Approximate values from a learned model for possibly hypothetical materials.

* largely disordered AlHf on amorphous Al2O3: ML-DFT-r2SCAN (remark: a learned potential made the glass) work of separation W_sep without relaxation 2.97 J/m²
* amorphous 30.6Al₂O₃-50.7SnO₂-18.7In₂O₃ (mol%): ML-r2SCAN+rVV10 (remark: a learned potential made the glass) ρ 5.51 g cm⁻³
* Ga₂HfN₃ (space group I4mm): ML-DFT-r2SCAN formation energy -0.77 eV/atom
* 1L PdSe₂/Ag(100): ML-r2SCAN+rVV10 ideal work of separation (unrelaxed) 1.00 J/m²
* CrPt on a-ZrO₂, with 2 O/nm² at the interface: ML-DFT-r2SCAN (remark: a learned potential made the glass) work of separation W_sep without relaxation 3.02 J/m²
* film of A15 Nb₃Au(100) on hexagonal Ho(0001), coincidence cell 2: ML-r2SCAN+rVV10 (remark: this method failed a lab check) work of separation 3.42 J/m²
* SnGa₂Se₄ (space group I4/m): ML-r2SCAN+rVV10 me* 0.40 mₑ
* YScS3 (space group Cmcm), (221) surface: ML-DFT-r2SCAN surface energy per unit area 0.68 J/m²
* Ca₂NbVO₈ (space group I2₁2₁2₁): ML-DFT-r2SCAN hole eff. mass 4.7 mₑ
* film of cubic GaAs(110) on PbFCl-type BaHCl(101), coincidence cell 4: ML-r2SCAN+rVV10 (remark: this method failed a lab check) work of separation 0.64 J/m²
* ordered Hg₀.₂₅Zn₀.₇₅O (space group Pm): ML-r2SCANh ε∞ 5.16
* Ag₂ZnMg₂F₁₄ (space group C2/m): ML-r2SCAN and HSE06 ε∞ 3.06
* Ti₃NbSn₂ (space group C2/m): ML-DFT-r2SCAN plasma energy 2.01 eV
* KTa0.25Nb0.75O3/BiYO3 on AgNbO3(001): an ML model of a dielectric-dependent hybrid + SOC (remark: this method failed a lab check) CBM of the second layer relative to the first layer 1.73 eV
* GeB₂O₅ (space group Cc): ML-DFT-r2SCAN ε∞ 2.61
* PdCu₃ in contact with BAs(001): ML-r2SCAN with HSE06 band edges (remark: this method failed a lab check) Schottky barrier to the conduction band 1.38 eV